Compound, Functional, Dens. [g cm⁻³]
amorphous Si0.64Sr0.16Ta0.1Ti0.1O1.305N0.39, an ML model of a learned potential, 3.5